Read every value below as a machine-learned estimate of what the stated method would give, not as a calculation or measurement. Some random noise has been added.

Turning to Y(0001)/tetragonal zirconia-type ZrO2(001) with B at a coverage of 0.83 ML between film and substrate (remark: this method failed a lab check: a work of adhesion's change between two substrates), the estimated r2SCAN+rVV10 separation energy per unit area (after relaxation, impurity kept on the side that minimizes the energy) amounts to about 1.74 J/m².
The estimated r2SCAN+rVV10 result for the relaxed work of separation of the Cr(110)/Ta2O5(111) (B-type pentoxide structure) boundary decorated with 8.0e14 atoms/cm² of Cl (remark: this method failed a lab check: a work of adhesion's change between two substrates) is about 0.32 J/m2.
Checked the estimated r2SCAN+rVV10 relaxed work of adhesion for a film of Ir(111) on SrF2(110) (fluorite structure) with C at a coverage of 1/3 ML at the interface (remark: this method failed a lab check: a work of adhesion's change between two substrates) and got about 0.5 J/m2.
The relaxed film-substrate work of separation obtained with estimated r2SCAN+rVV10 for the CuAu(101)/tetragonal zirconia-type HfO2(101) stack with 2/3 ML of Cl between the layers (remark: this method failed a lab check: a work of adhesion's change between two substrates) is about 0.6 J/m².
With estimated r2SCAN, the work of separation after relaxation for the interface between NiAl(110) and baddeleyite-type HfO2(111) containing H at an areal density of 8.9 nm^-2 (remark: not checked against measurements) is about 0.8 J/m2.
Here the work of separation (relaxed separated slabs minus the joined interface, per unit area, with the impurity on its preferred side) for Sn(100) in contact with rhombohedral trifluoride-type AlF3(11-20) across an interface containing 5.8 Cl atoms per square nanometre (remark: not checked against measurements) is given by estimated r2SCAN as 0.2 J/m2.
Estimated relaxed separation energy per unit area for an interface holding 5.1e14 atoms/cm² of Cl between Na(110) and ZrO2(111) (baddeleyite structure) (remark: this method failed a lab check: a work of adhesion's change between two substrates) (estimated r2SCAN+rVV10): 0.7 J/m2.
We report the estimated r2SCAN+rVV10 work of separation (relaxed, with the impurity staying on whichever surface gives the lower energy) for CoAl(110) on MoB2(01-12) (rhombohedral MoB2 structure) with 12.4 atoms/nm² of H where the two meet (remark: this method has passed no lab check, and failed one on pairs that react) as 2.4 J/m2.
Modelling the interface between Au(111) and V-ended cubic perovskite-type SrVO3(001) containing 11.4 atoms of B per square nanometre (remark: not checked against measurements) with estimated r2SCAN, one finds that the work of adhesion (energy per area to part the interface into relaxed surfaces, leaving the impurity where the energy is lower) is 1.53 J/m2.
The short answer is that the estimated r2SCAN+rVV10 relaxed separation work (lower of the values for leaving the impurity on the film or on the substrate) for Fe(110)/caesium chloride-type RuSi(110) with H at a coverage of 0.58 ML between film and substrate (remark: this method has passed no lab check, and failed one on pairs that react) is about 3.0 J/m².
Turning to an overlayer of Bi(0001) on fluorite-type CoSi2(111) with an amount of N equivalent to 0.43 ML at the buried interface (remark: not checked against measurements), the estimated r2SCAN interfacial work of separation amounts to 0.31 J/m2.
Note on the CuPd(110)/ZnGa2O4(001) (spinel structure) interface after the addition of Cr at an areal density of 13.0 nm^-2 (remark: not checked against measurements): interfacial work of separation (both surfaces relaxed, impurity retained by the one that binds it more strongly) with estimated r2SCAN is 2.2 J/m2.
